Estimates from a network trained on simulations for real and hypothetical materials (not first-principles results).

| Compound | Symmetry | Theory | Resistivity at 300 K [μΩ cm] |
|---|---|---|---|
| Na2OsWO6 | R-3 | ML-GGA-PBEsol | 30 |
| Ta5TiFe9Co6B17 | P63/mmc | ML-r²SCAN | 69 |
| Y2CdGe2 | P4/mbm | ML-r²SCAN | 40 |
| Co<sub>3</sub>Te<sub>2</sub> | #155 | ML-r²SCAN | 30 |
| PtSe | #198 | ML-PBEsol with spin–orbit coupling | 38 |
| Zr<sub>2</sub>ZnRuN<sub>2</sub> | #200 | ML-r²SCAN | 56 |
| Ba2LaZn9Au7 | C222 | ML-PBEsol with spin–orbit coupling | 49 |
| La<sub>3</sub>Zn<sub>2</sub>Ga<sub>8</sub>Pd<sub>9</sub> | #139 | ML-GGA-PBEsol | 39 |